Surrogate-model predictions (not calculations):

ML-r²SCAN gives glassy Se50Al29S21 (remark: a learned potential made the glass) a static dielectric constant of 8.9.
ML-GGA-PBEsol predicts that Ti5Tl4 in #87 has an energy of formation of 0.01 eV per atom.
ML-HSE predicts that K5AgO2Se in P4/mmm has a predicted band gap of 2.62 eV.
ML-r2SCAN with HSE06 band edges predicts that the oxygen self-interstitial in Ag2Nb4O11 in #167 (remark: further charges may be stable) has a transition level above valence band (+1/0) of 1.11 eV.